Q: What does ML-HSE06 give for the (0001) Pb$_{2}$ThO$_{4}$ surface [#166] (from the bulk band edges)?
A: The ionisation energy is 5.03 eV.

Task: estimate the ML-HSE06 result for the (13$\bar{1}$) Pr$_{3}$YC$_{6}$O$_{18}$ surface [#6] (from the bulk band edges) (remark: 4f levels left out).
Answer: ionisation energy 7.92 eV

Q: What does ML-r²SCAN give for the (110) surface of Ag2CdGeS4 [Pmn21] (from the bulk band edges)?
A: The ionisation energy is 5.59 eV.

Q: What does ML-r2SCAN+U give for the (110) surface of ZrSO4 [Pnma] (from the bulk band edges)?
A: The ionisation energy is 7.46 eV.

Task: estimate the ML-HSE06 result for the (10$\bar{1}$1) Sn$_{2}$TeBr$_{2}$ surface [#166] (from the bulk band edges).
Answer: ionisation energy 5.40 eV

Task: estimate the ML-r2SCAN+U result for the (114) Sr$_{2}$VMoO$_{6}$ surface [#67] (from the bulk band edges).
Answer: ionisation energy 4.30 eV

Q: What does ML-HSE06 give for the (001) surface of SrCO3 [C2/c] (from the bulk band edges)?
A: The ionisation energy is 6.86 eV.

Q: What does ML-HSE06 give for the (110) C$_{16}$H$_{14}$Ti$_{2}$O$_{4}$Sr surface [#15] (from the bulk band edges)?
A: The ionisation energy is 6.30 eV.

Q: What does ML-HSE06 give for the (21-31) surface of Sr5(PO4)3F [P63/m] (from the bulk band edges)?
A: The ionisation energy is 7.06 eV.

Q: What does ML-HSE06 give for the (103) Sc$_{2}$S$_{3}$ surface [#70] (from the bulk band edges)?
A: The ionisation energy is 6.20 eV.

Q: What does ML-r2SCAN+rVV10 give for the (110) surface of HfSe2S [C2/c] (from the bulk band edges)?
A: The ionisation energy is 5.56 eV.

Q: What does ML-HSE06 give for the (0001) surface of Na3La3MnSn3Po [R-3] (from the bulk band edges)?
A: The ionisation energy is 2.75 eV.

Task: estimate the ML-HSE06 result for the (001) surface of Cs2MoO4 [C2/c] (from the bulk band edges).
Answer: ionisation energy 7.05 eV

Q: What does ML-r2SCAN+rVV10 give for the (110) Ba$_{5}$Nd$_{8}$Mn$_{4}$O$_{21}$ surface [#87] (from the bulk band edges) (remark: 4f levels left out)?
A: The ionisation energy is 2.72 eV.

Task: estimate the ML-r²SCAN result for the (10-10) surface of CsPbP [P63mc] (from the bulk band edges).
Answer: ionisation energy 2.40 eV

Task: estimate the ML-r²SCAN result for the (100) RbNaS surface [#129] (from the bulk band edges).
Answer: ionisation energy 3.81 eV

Task: estimate the ML-HSE06 result for the (01$\bar{1}$2) CuAlO$_{2}$ surface [#166] (from the bulk band edges).
Answer: ionisation energy 5.71 eV

Task: estimate the ML-r2SCAN+rVV10 result for the (0001) surface of As4Te4ICl3 [R3m] (from the bulk band edges).
Answer: ionisation energy 5.84 eV

Q: What does ML-r²SCAN give for the (110) surface of SrBi2Ta2O9 [Cmc21] (from the bulk band edges)?
A: The ionisation energy is 6.86 eV.

Q: What does ML-HSE06 give for the (11$\bar{2}$3) Sb$_{2}$TeS$_{2}$ surface [#166] (from the bulk band edges)?
A: The ionisation energy is 5.26 eV.

Task: estimate the ML-HSE06 result for the (101) SnTa(PO$_{4}$)$_{3}$ surface [#1] (from the bulk band edges).
Answer: ionisation energy 10.16 eV

Q: What does ML-HSE06 give for the (10$\bar{1}$1) Mn$_{2}$GeI$_{6}$ surface [#162] (from the bulk band edges)?
A: The ionisation energy is 6.54 eV.

Task: estimate the ML-r2SCAN+U result for the (210) LuInRuO$_{5}$ surface [#62] (from the bulk band edges).
Answer: ionisation energy 5.29 eV

Task: estimate the ML-HSE06 result for the (201) Rb$_{2}$PdH$_{4}$ surface [#136] (from the bulk band edges).
Answer: ionisation energy 5.34 eV

Q: What does ML-r2SCAN+rVV10 give for the (20$\bar{3}$) Bi$_{2}$InSe$_{4}$Cl surface [#12] (from the bulk band edges)?
A: The ionisation energy is 6.32 eV.

Q: What does ML-r2SCAN+U give for the (11$\bar{1}$) WGe$_{2}$O$_{6}$ surface [#15] (from the bulk band edges)?
A: The ionisation energy is 6.55 eV.

Q: What does ML-r2SCAN+rVV10 give for the (010) surface of Si8H8CoF4O2S2 [P21/c] (from the bulk band edges)?
A: The ionisation energy is 5.53 eV.

Q: What does ML-HSE06 give for the (01-12) surface of Mg3NiNb2O9 [P-3m1] (from the bulk band edges)?
A: The ionisation energy is 7.08 eV.

Task: estimate the ML-HSE06 result for the (11-1) surface of NaBiS2 [C2/c] (from the bulk band edges).
Answer: ionisation energy 4.78 eV

Q: What does ML-HSE06 give for the (110) MnAl$_{2}$As$_{2}$O$_{7}$ surface [#15] (from the bulk band edges)?
A: The ionisation energy is 6.83 eV.

Task: estimate the ML-r2SCAN+U result for the (100) Sr$_{2}$FeAlO$_{5}$ surface [#36] (from the bulk band edges).
Answer: ionisation energy 4.79 eV

Q: What does ML-HSE06 give for the (010) Sr$_{4}$Ga(TiN$_{2}$)N$_{3}$ surface [#14] (from the bulk band edges)?
A: The ionisation energy is 2.59 eV.